a-Ge₀.₃As₀.₁₄Sb₀.₀₆Te₀.₅ by ML-r2SCAN+rVV10 (remark: a learned potential made the glass) -> density 5.42 g/cm³
Al4SiO8 in C2/m, As on Si's site by ML-r2SCAN with HSE06 band edges (remark: further charges may be stable) -> transition level above valence band (+1/0) 3.96 eV